Crystal	Symmetry	Functional	Valence-band spin splitting [meV]
C16H8F3NS3	P-1	ML-r2SCAN with spin–orbit coupling	0.00
Sr6Br3ClO4	P21/c	ML-r2SCAN with spin–orbit coupling	0.00
HgGaSBr	P3m1	ML-r2SCAN with spin–orbit coupling	10.17
LiCuB2S4	I-4	ML-r2SCAN with spin–orbit coupling	4.55
C6H8BeN10S2	C2/c	ML-r2SCAN with spin–orbit coupling	0.00
ordered FrK1.5Rb0.5NaCl6	Immm	ML-r2SCAN with spin–orbit coupling	0.00
Rb2CaCd2S4	C2/m	ML-r2SCAN with spin–orbit coupling	0.00
CsAg2InCl6	R3	ML-r2SCAN with spin–orbit coupling	12.01
BiPO4	I4_1/a	ML-r2SCAN with spin–orbit coupling	0.00
C2H8AgClN2O4	P21/c	ML-r2SCAN with spin–orbit coupling	0.00
K3Mo2CSe3S4	P2_1/m	ML-r2SCAN with spin–orbit coupling	0.00
AgNbF6	P-31c	ML-r2SCAN with spin–orbit coupling	0.00
Sr15Hf4Sn6S14O21	I4/mmm	ML-r2SCAN with spin–orbit coupling	0.00
AgPH5C10Se3F5	P21/c	ML-r2SCAN with spin–orbit coupling	0.00
KLaSnO4	I4mm	ML-r2SCAN with spin–orbit coupling	4.67
K5TlCl6	C2/m	ML-r2SCAN with spin–orbit coupling	0.00
C14H18ClNO3	P-1	ML-r2SCAN with spin–orbit coupling	0.00
Rb2SrCdCl6	Fm-3m	ML-r2SCAN with spin–orbit coupling	0.00
C16H30Ir2O4	C2	ML-r2SCAN with spin–orbit coupling	19.24
SrB2O4	Pbcn	ML-r2SCAN with spin–orbit coupling	0.00
Sr6V2Te9Se5	P-1	ML-r2SCAN with spin–orbit coupling	0.00
C15H10ClN3O5	P-1	ML-r2SCAN with spin–orbit coupling	0.00
Cs3PO3Se	R3c	ML-r2SCAN with spin–orbit coupling	0.22
C8H8N2O2	P-1	ML-r2SCAN with spin–orbit coupling	0.00